Crystal, Space group, System, Theory, Result
Ba2CrNbS6, C2/m, (20-1) surface, ML-DFT (r2SCAN), ionization energy 5.0 eV
monoclinic Fe5Ga7(201) slab, "C2/m, monoclinic", -, ML-DFT (r2SCAN), surface energy 1.4 J/m2